cubic K₂GeCaF₆ (Fm3̄m, #225) by ML-r2SCAN+rVV10 shifted to the HSE06 gap => νd 37